Rough figures, taken from calculations and perturbed at random.

The hole barrier from the first layer into the second for the Ga0.8125Al0.1875Sb/InSb0.125As0.875 interface (substrate: Al0.125Ga0.875Sb(001)), according to approximate HSE06 with spin–orbit coupling, is 0.27 eV.
The value we adopt for the approximate HSE06 binding energy (positive if they attract) (Fermi level at mid-gap) of In on Ge's site next to N on Ge's site in diamond-cubic Ge (Fd-3m) is about 1.20 eV.
Checked the approximate HSE06 binding energy (positive if they attract) (between neutral defects) for La on Hf's site next to Zr on Hf's site in monoclinic HfO2 (P21/c) and got about -0.12 eV.
Note that the approximate r2SCAN segregation energy at the deepest site for chlorine in platinum at 450 K is about -1.6 eV.
The approximate r²SCAN+rVV10 number for the work of separation of the interface between Pt(001) and BaF2(110) (remark: this method failed a lab check: a work of adhesion's change between two substrates) is about 0.40 J/m².
For magnesium substituting for titanium adjacent to magnesium substituting for titanium (Mg_Ti–Mg_Ti) in anatase TiO2 (I41/amd), approximate HSE06 gives the metastable transition level below conduction band (-3/-4) as about 2.58 eV.
According to approximate r²SCAN with HSE06 band edges, the electron barrier for the ScSi/Si(110) interface, with Sn segregation (remark: this method failed its lab check) equals about 0.2 eV.
Within approximate r2SCAN, the free energy of segregation to grain boundaries for tungsten in cobalt at 800 K comes to -0.27 eV.
